Output of a DFT surrogate for materials that may not exist:

Task: estimate the ML-r2SCAN result for Na$_4$(O$_2$)$_3$ (Cc, no. 9).
Answer: minimum lattice thermal conductivity 1.1 W/(m K)

Q: What does ML-r2SCAN give for rubidium tantalate (P4mm, no. 99)?
A: The minimum lattice thermal conductivity is 1.0 W/(m K).

Task: estimate the ML-r2SCAN+rVV10 result for thallium(III) sulfide (R-3m, no. 166).
Answer: minimum lattice thermal conductivity 0.39 W/(m K)

Q: What does ML-r2SCAN give for RhGaSi (F-43m, no. 216) (remark: probably metallic, and in good metals electrons carry most of the heat)?
A: The minimum lattice thermal conductivity is 0.76 W/(m K).